Task: estimate the ML-r2SCAN+U+rVV10 result for lithium manganese chloride (Li2MnCl4) (I-42m).
Answer: effective hole mass along the crystallographic c axis 4.9 m₀

Q: What does ML-r2SCAN+rVV10 give for manganese tin sulfide (MnSn2S3) (Pnma)?
A: The effective hole mass along the crystallographic c axis is 1.22 m₀.

Task: estimate the ML-r²SCAN result for cesium beryllium scandium sulfide (CsBeScS3) (Cmcm).
Answer: effective hole mass along the crystallographic c axis 2.13 m₀

Task: estimate the ML-r2SCAN+U result for manganese zirconium oxide (Mn3ZrO8) (P63mc).
Answer: effective hole mass along the crystallographic c axis 8.1 m₀

Q: What does ML-r²SCAN give for TlLiNpO3 (Cmcm)?
A: The effective hole mass along the crystallographic c axis is 8.9 m₀.

Task: estimate the ML-r2SCAN+U result for manganese tungsten oxide (Mn3W2O8) (C2/c).
Answer: effective hole mass along the crystallographic c axis 7.1 m₀

Task: estimate the ML-r²SCAN result for strontium aluminum arsenide (Sr3AlAs3) (Cmcm).
Answer: effective hole mass along the crystallographic c axis 0.72 m₀

Q: What does ML-r2SCAN+rVV10 give for NiGaS2Cl (P21/c)?
A: The effective hole mass along the crystallographic c axis is 4.7 m₀.

Q: What does ML-r2SCAN+U give for CdSbF4 (C2/m)?
A: The effective hole mass along the crystallographic c axis is 1.12 m₀.

Q: What does ML-r²SCAN give for MgPdF4 (P21/c)?
A: The effective hole mass along the crystallographic c axis is 5.8 m₀.

Task: estimate the ML-r2SCAN+U result for Ra2AsVO6 (P-1).
Answer: effective hole mass along the crystallographic c axis 4.5 m₀

Q: What does ML-r2SCAN+rVV10 give for (CH6N3)(LuF4) (R3m)?
A: The effective hole mass along the crystallographic c axis is 3.3 m₀.

Task: estimate the ML-r2SCAN+rVV10 result for Zn8Cd4Te3Se9 (Aem2).
Answer: effective hole mass along the crystallographic c axis 1.60 m₀

Task: estimate the ML-r²SCAN result for Ba2CrH7 (Iba2).
Answer: effective hole mass along the crystallographic c axis 18.9 m₀

Task: estimate the ML-r2SCAN+rVV10 result for Rb12Tl3As14I6Br15 (P-1).
Answer: effective hole mass along the crystallographic c axis 2.15 m₀

Q: What does ML-r2SCAN+rVV10 give for Zr5H3CdN5O2 (P21/c)?
A: The effective hole mass along the crystallographic c axis is 1.69 m₀.

Task: estimate the ML-r²SCAN result for RbLiAl8V2O18 (P-3m1).
Answer: effective hole mass along the crystallographic c axis 22.5 m₀

Q: What does ML-r2SCAN+U give for Sr7BaMn3Ti5O24 (P21)?
A: The effective hole mass along the crystallographic c axis is 2.75 m₀.

Q: What does ML-r²SCAN give for Ca15Tc(O2)16 (I4/mmm)?
A: The effective hole mass along the crystallographic c axis is 6.5 m₀.

Q: What does ML-r2SCAN+U give for Bi2MgO6 (magnesium bismuthate) (P-31m)?
A: The effective hole mass along the crystallographic c axis is 2.22 m₀.

Task: estimate the ML-r2SCAN+U result for P2O3 (phosphorus trioxide) (Pna21).
Answer: effective hole mass along the crystallographic c axis 1.56 m₀

Q: What does ML-r2SCAN+rVV10 give for sodium copper titanium telluride (Na2Cu2TiTe4) (C222)?
A: The effective hole mass along the crystallographic c axis is 0.67 m₀.

Task: estimate the ML-r2SCAN+rVV10 result for MnSn10Ge15Te12S14 (C2/c).
Answer: effective hole mass along the crystallographic c axis 0.72 m₀

Task: estimate the ML-r2SCAN+rVV10 result for RbLiThO3 (Cmcm).
Answer: effective hole mass along the crystallographic c axis 3.6 m₀